Surrogate-model predictions

| compound | method | remark | work of separation [J/m²] |
|---|---|---|---|
| Li(100)/Si(100) junction | ML-estimated r2SCAN+rVV10 | this method failed a lab check: work of separation | 2.01 |
| CuInSe2(101)/NaScO2(0001) junction | ML-estimated r2SCAN+rVV10 | - | 0.53 |
| Ti2O3(0001)/ThN(100) junction | ML-estimated r2SCAN+rVV10 | - | 2.66 |
| Fm-3m LaSb(100) on P63/m Nb3Se4(10-10) | ML-estimated r2SCAN+rVV10 | - | 1.05 |
| In(101)/SnNb2O6(100) junction | ML-estimated r2SCAN+rVV10 | this method failed a lab check: work of separation | 0.55 |
| ThN(100)/Cu2CdSiTe4(110) junction | ML-estimated r2SCAN+rVV10 | this method failed a lab check: work of separation | 1.14 |
| K2PdCl6(110)/La3TaO7(001) junction | ML-estimated r2SCAN+rVV10 | - | 0.86 |
| P63/mmc V2GaC(0001) on Pm-3n V3Sn(100) | ML-estimated r2SCAN+rVV10 | - | 4.64 |
| SrPd5(0001)/Ti(10-10) junction | ML-estimated r2SCAN+rVV10 | - | 5.24 |
| Pd2Si(0001)/Mn2Au(001) junction | ML-estimated r2SCAN+rVV10 | - | 3.13 |
| HfGeTe4(010)/CaZrO3(100) junction | ML-estimated r2SCAN+rVV10 | - | 0.4 |
| MoP(10-10)/Pd3S(001) junction | ML-estimated r2SCAN+rVV10 | - | 2.51 |
| HfGe2(010)/SrTa2O6(100) junction | ML-estimated r2SCAN+rVV10 | this method failed a lab check: work of separation | 1.37 |
| SrSn(010)/AuSn(10-11) junction | ML-estimated r2SCAN+rVV10 | - | 1.42 |
| Pt3Sn(111) on WO3(001) (monoclinic tungsten trioxide structure) | ML-estimated r2SCAN+rVV10 | this method failed a lab check: a work of adhesion's change between two substrates | 0.67 |
| Nb(110)/Lu2O3(110) junction | ML-estimated r2SCAN+rVV10 | this method failed a lab check: work of separation | 1.81 |
| I41md TaP(103) on Pnma Co2Si(101) | ML-estimated r2SCAN+rVV10 | - | 3.8 |
| Hf2Ge(112)/rhombohedral Al2O3(01-12) junction | ML-estimated r2SCAN+rVV10 | this method failed a lab check: work of separation | 1.99 |
| MgAg(100)/FeRh(100) junction | ML-estimated r2SCAN+rVV10 | - | 2.9 |
| HgF2(110)/cubic LaAlO3(110) junction | ML-estimated r2SCAN+rVV10 | - | 2.74 |
| Ag(001) on B-ended VB2(0001) (aluminium diboride structure) | ML-estimated r2SCAN+rVV10 | this method has passed no lab check, and failed one on pairs that react | 2.41 |
| R-3m LiRhO2(0001) on Pnnm FeAs2(001) | ML-estimated r2SCAN+rVV10 | - | 1.12 |
| P4/mmm Ba2Nb5O9(001) on Pmna PdP2O6(010) | ML-estimated r2SCAN+rVV10 | this method failed a lab check: work of separation | 1.82 |
| Zr(10-11)/NiGe(001) junction | ML-estimated r2SCAN+rVV10 | - | 4.4 |